Formula; Symmetry; Theory; Formation energy [eV/atom]
Si15Ge8P3Pd4; P4/m; ML-DFT-r2SCAN; -0.1
AlLi3Mo2; No. 8; ML-vdW-DF-cx; 0.1
Br16CdGa4Mg; No. 125; ML-r2SCAN+rVV10; -1.0
Ba2LuO6Pa; No. 225; ML-DFT-r2SCAN; -3.6
AlOs3V2; No. 164; ML-DFT-r2SCAN; -0.5
AsBr6P2; No. 6; ML-rev-vdW-DF2; -0.3
Mn6Ni7SnZn6; No. 146; ML-DFT-r2SCAN; -0.2
GaInO6Te; No. 102; ML-r2SCAN+rVV10; -1.7